Estimates, from a fitted model

# ML-estimated fundamental gap [electron volts]; ML-estimated bulk modulus [gigapascals]; ML-estimated static relative permittivity
SrTe2 | 1.2, 36.4, 12
CuPr(PSe3)2 | 1.8, 35.8, 12
RuI4 | 0.9, 14.9, 6.8
K2InN3 | 1.5, 38.5, 10
Sr1.84Eu0.16CdTeS6 | 2.0, 41.4, 13
Nb2PtS6 | 0.76, 52, 21
Sn0.34Sb0.66O2 | 2.8, 114, 20
Pb3SeI3F | 1.9, 23.1, 34